Machine-learning estimates, not calculations

{"formula": "wurtzite ZnO", "sg": "P63mc", "case": "Br on O's site next to Na on Zn's site", "xc": "estimated HSE06", "remark": "shallow levels aren't counted", "thermodynamic +1/0 level above the valence band [eV]": 0.12}
{"formula": "HfZrO4", "sg": "Pc", "case": "complex of the Be_Hf substitutional defect and the V_Zr defect at nearest-neighbour separation, an ordered alloy", "xc": "surrogate HSE06", "binding energy (Fermi level at mid-gap) [eV]": -0.6}
{"formula": "polar orthorhombic HfO2", "case": "complex of manganese substituting for hafnium and a Re_Hf substitution", "xc": "ML-HSE06", "remark": "shallow levels aren't counted", "thermodynamic charge transition level (-2/-3) from the valence band [eV]": 4.81}
{"formula": "β-Ga2O3", "case": "Ti_Ga-N_i pair", "xc": "ML-estimated HSE06", "binding energy of the pair in charge state +2 [eV]": -0.31}
{"formula": "TiO2", "sg": "P42/mnm", "case": "Ca hopping via vacancies, rutile, on Ti's site, paired with a vacancy of Ti, charge -6", "xc": "surrogate r2SCAN", "energy barrier for diffusion (excluding formation) [eV]": 1.89}
{"formula": "wurtzite GaN", "sg": "P63mc", "case": "B on Ga's site next to Se on N's site", "xc": "surrogate HSE06", "association energy for B_Ga(0) + Se_N(+1) → B_Ga–Se_N(+1) [eV]": 0.83}
{"formula": "zinc-blende SiC", "case": "Cl on C's site next to interstitial Ni", "xc": "ML-predicted HSE06", "energy gain upon Cl_C(+1) + Ni_i(0) + e⁻ → Cl_C–Ni_i(0) [eV]": 0.51}
{"formula": "monoclinic ZrO2", "case": "Ca on Zr's site next to W on Zr's site", "xc": "ML-predicted HSE06", "remark": "shallow levels aren't counted", "ε(-2/-3) measured down from the conduction band edge [eV]": 0.02}
{"formula": "hexagonal La2O3", "case": "extra, interstitial H atom beside Cu on the La site", "xc": "estimated HSE06", "remark": "shallow levels aren't counted", "0/-1 transition level relative to the CBM (downward) [eV]": 3.62}
{"formula": "diamond cubic Si", "sg": "Fd-3m", "case": "one Pd atom in place of a host Si atom adjacent to O occupying one Si site", "xc": "ML-HSE06", "defect-pair binding energy for O_Si(0) + Pd_Si(0) → O_Si–Pd_Si(0) [eV]": 1.98}
{"formula": "germanium", "case": "nearest-neighbor pair of substitutional Se on the Ge sublattice and B on the Ge site", "xc": "ML-predicted HSE06", "complex binding energy for total charge +1 [eV]": 0.41}
{"formula": "rutile GeO2", "case": "Mg-on-Ge substitution immediately neighbouring H at an interstitial site", "xc": "ML-predicted HSE06", "binding energy of the +1 complex [eV]": 0.73}
{"formula": "BN", "sg": "F-43m", "case": "S-on-N substitution adjacent to the Co_i defect", "xc": "ML-predicted HSE06", "remark": "shallow levels aren't counted", "thermodynamic charge transition level (+1/0) from the valence band [eV]": 4.07}
{"formula": "cubic CaF2", "case": "interstitial Be next to interstitial Cr", "xc": "surrogate HSE06", "remark": "shallow levels aren't counted", "thermodynamic charge transition level (+2/0) from the valence band [eV]": 6.73}
{"formula": "InGaZnO4", "sg": "P2/m", "case": "As occupying one Ga site paired with a single Ga vacancy at nearest-neighbour distance, an ordered alloy", "xc": "ML-estimated HSE06", "remark": "shallow levels aren't counted", "energy of the 0/-1 transition above the valence band top [eV]": 1.14}
{"formula": "wurtzite AlN", "case": "one La atom in place of a host Al atom adjacent to an interstitial N atom", "xc": "ML-predicted HSE06", "remark": "shallow levels aren't counted", "transition level above valence band (0/-1) [eV]": 2.68}
{"formula": "alpha-Al2O3", "case": "substitutional Mg on the Al sublattice next to a Re atom occupying an Al site", "xc": "ML-HSE06", "binding energy for Mg_Al(-1) + Re_Al(-1) → Mg_Al–Re_Al(-2) [eV]": -0.34}
{"formula": "C", "sg": "Fd-3m", "case": "Te on the C sublattice as a nearest neighbour of one Fe atom in an interstitial position", "xc": "ML-estimated HSE06", "remark": "shallow levels aren't counted", "location of ε(+2/+1) above the valence band edge [eV]": 1.75}
{"formula": "cubic GaAs", "case": "single Ta atom replacing Ga next to the Mo-on-Ga substitution", "xc": "estimated HSE06", "energy lowering upon pairing, Mo_Ga(-1) + Ta_Ga(0) → Mo_Ga–Ta_Ga(-1) [eV]": 0.36}
{"formula": "zinc-blende SiGe", "case": "Zn atom occupying a Ge site paired with an extra, interstitial C atom, an ordered alloy", "xc": "ML-estimated HSE06", "remark": "shallow levels aren't counted", "-1/-2 thermodynamic level below the CBM [eV]": 0.26}
{"formula": "alpha-quartz SiO2", "case": "C_O-O_i complex", "xc": "ML-HSE06", "remark": "shallow levels aren't counted", "(+1/0) level measured from the valence band maximum [eV]": 2.73}
{"formula": "bixbyite Y2O3", "case": "nearest-neighbour configuration of N on the O sublattice and Te at a site normally held by O", "xc": "surrogate HSE06", "remark": "shallow levels aren't counted", "energy of the +3/+2 transition above the valence band top [eV]": 1.8}
{"formula": "β-Si3N4", "case": "Fe on Si's site next to Hf on Si's site", "xc": "ML-HSE06", "remark": "shallow levels aren't counted", "position of the +1/0 level above the VBM [eV]": 0.26}
{"formula": "periclase (MgO)", "case": "nearest-neighbor pair of a Sn_Mg substitution and niobium replacing a magnesium atom", "xc": "ML-HSE06", "binding energy for Nb_Mg(+1) + Sn_Mg(0) → Nb_Mg–Sn_Mg(+1) [eV]": 0.48}